# Predictions of a model fitted to DFT for known or invented materials (not simulated directly)

At the ML-r²SCAN level, As₆LaRu₂Y (I4/mmm, tetragonal) shows a width of the energy range where the principal components of Re ε differ in sign of 0.000 eV.
According to ML-r²SCAN, Al₅Bi₂Mg₄ (C2/m, monoclinic) has a formation enthalpy with spin-orbit coupling of 0.02 eV/atom.
According to ML-r2SCAN+rVV10, Br₄In₂NpO₂ (C2/m, monoclinic) has an energy offset ΔE to the next same-spin valence band of 0.172 eV.
At the ML-r2SCAN+rVV10 level, ordered Al₄.₅Ga₁.₅GeTe₁₀ (P4/mmm, tetragonal) shows a volume of 32.1 A^3/atom.
At the ML-r2SCAN+rVV10 shifted to the HSE06 gap level, Br₁₂Ca₅Cl₈GaNa₆Np (P1̄, triclinic) shows an Abbe number Vd of 34.4.
According to ML-r2SCAN+rVV10, K₂LiSe₄V (Fddd, orthorhombic) has a volume of 28.1 A^3/atom.
At the ML-GGA-PBEsol level, AlO₃Sn (P3̄1m, trigonal) shows a predicted smallest valence-to-conduction band separation at the same k-point of 2.33 eV.
At the ML-r2SCAN+rVV10 level, Cu₅HgPt (R3m, rhombohedral) shows a magnetic moment per atom of 0.000 μB/atom.
According to ML-r2SCAN+rVV10, PbBrF(001) [P4/nmm] on top of Cu₂ZnGeS₄(001) [I4̄2m] has a minimum atom–atom distance between film and substrate of 2.66 Å.
At the ML-r²SCAN level, Ag₂O₇Si₃ (Cmc2₁, orthorhombic) (for T = 300 K) shows an anharmonic linewidth/frequency (heat-capacity-weighted, %) of 5.31.
At the ML-r²SCAN level, AlCo₉Cu₂₇Ga₃ (Pmmm, orthorhombic) (remark: probably metallic, and in good metals electrons carry most of the heat) shows a minimum lattice contribution to the thermal conductivity of 1.15 W/(m K).
At the ML-r²SCAN level, Mn₄VZn₅ (P4/mmm, tetragonal) shows a maximum plasma frequency of 4.36 eV.
At the ML-HSE06+SOC level, the interface of Zn₀.₉₃₇₅Cd₀.₀₆₂₅S₀.₃₇₅Te₀.₆₂₅ with InAlAs (In fraction 0.3125) grown on AlAs₀.₅₆₂₅Sb₀.₄₃₇₅(001) shows a predicted band gap Eg of Zn₀.₉₃₇₅Cd₀.₀₆₂₅S₀.₃₇₅Te₀.₆₂₅ of 1.78 eV.
At the ML-r²SCAN level, Cu₃Sn₄ (R3̄m, rhombohedral) shows an E_coh with spin-orbit coupling of 3.36 eV/atom.
According to ML-r²SCAN, PuSeO4 (Pm) (at 300 K) has a phonon thermal conductivity of 2.63 W/(m K).
According to ML-r²SCAN, CoCu₂Mg₃ (P4/mmm, tetragonal) has an interband part of Im ε(ω) at a photon energy of 0.5 eV of 67.